NiPdTi2 [P4/mmm, #123] / ML-r²SCAN / imaginary part of the dielectric function at 633 nm: 13
HfSrZn4 [P6/mmm, #191] / ML-r²SCAN / imaginary part of the dielectric function at 633 nm: 17
Ga2GeSiSr [P3m1, #156] / ML-r²SCAN / imaginary part of the dielectric function at 633 nm: 16
AlNi2Tm2 [Immm, #71] / ML-r²SCAN / imaginary part of the dielectric function at 633 nm: 18